compound, symmetry, case, theory, percentage contribution of four-phonon processes to the scattering of heat-carrying phonons
SiSnO3, R-3, for T = 300 K, ML-r2SCAN+rVV10, 2.7
Sr2CoF6, Cmce, for T = 300 K, ML-r2SCAN+U, 10
Ca2FeLa3O8, P21, for T = 300 K, ML-r2SCAN+U, 14
BaY3VZn3S10, P3m1, for T = 300 K, ML-r2SCAN, 10
Ce2V11O11F35, P21, for T = 300 K, ML-r2SCAN+U, 17
Pr2ScV3O12, I41/amd, for T = 300 K, ML-r2SCAN+U, 13
SmGaO3, Pnma, at 300 K, ML-r2SCAN+U, 5.6
Ca8N4S, F-43m, for T = 300 K, ML-r2SCAN, 4.4
Ca2SnS4, Ama2, for T = 300 K, ML-r2SCAN+rVV10, 17
In2WO6, P42/mnm, at 300 K, ML-r2SCAN, 5.2
MgSnAsP, I212121, at 300 K, ML-r2SCAN, 9
Sr3HfZnSe3SO6, P3m1, for T = 300 K, ML-r2SCAN, 15
YNa3S3, P-31m, for T = 300 K, ML-r2SCAN, 10
Sr3Ca2Te4Se, Cm, at 300 K, ML-r2SCAN+rVV10, 9
Zn4TeSe2O, I-42m, for T = 300 K, ML-r2SCAN, 12
Li2SrSiO4, I-42m, at 300 K, ML-r2SCAN, 7